Predictions of a model fitted to DFT for possibly hypothetical materials.

Q: What does ML-r2SCAN+rVV10 with HSE06 band edges give for the point defect Ca_i in MgCa3Te4 (P-43m, cubic) (under the most favorable growth conditions for the defect) (remark: further charges may be stable)?
A: The E_form at the VBM (q = 0) is 2.58 eV.